Crystal	Symmetry	Theory	Optical constant n at 589 nm
CdBe2Se3	I41/a, No. 88	ML-r²SCAN shifted to the HSE06 gap	2.5
CuSbSe3	P21/c	an ML model of an independent-particle absorption spectrum (r²SCAN+rVV10, shifted to HSE06's gap)	3.8
K4La3NpTe8	R-3m	ML-r²SCAN+rVV10 shifted to the HSE06 gap	2.7
RbTl2TcO4	I-42m	ML-r²SCAN shifted to the HSE06 gap	2.4